Estimates, from a fitted model

# ML-estimated elastic stiffness c_13 [GPa]; ML-estimated thermal conductivity [W/(m K)]; ML-estimated Debye temperature [kelvins]; ML-estimated Young's modulus [GPa]
Sr3AlFePdS8 is 34.2 1.3 266 55
F2 is 2.73 2.3 157 8.9
Al2Ga2P2Se3S8 is 21.9 2.0 265 44.0
tetragonal SiCO4 [#141] is 29.6 7.2 499 69
tetragonal LiSbF4 [#88] is 19.3 1.3 255 36.0
CsTcO4 is 13.4 1.5 170 19.2
rhombohedral Ca0.01Mg0.01Mn0.98Si0.88C0.12O3 [#167] is 79 2.5 555 130
F6Mg4O is 68 8 634 154
RuBe2O4 is 145 10 648 227
Zn5NCl7 is 20.3 1.2 221 35.8
KAgSO4 is 29.9 1.1 268 37.3
Ba0.2Sr0.8GeB2O6 is 67 4.1 536 147
NaGaS2 is 29.5 3.5 265 39.3
SrSiF6 is 32.1 2.7 368 67